{"compound": "Cu2CdGeSe4", "space_group": "I-4", "system": "neutral Cu vacancy (V_{Cu}), Cu-rich limit", "method": "ML-r2SCAN+rVV10", "defect formation energy [eV]": 0.22}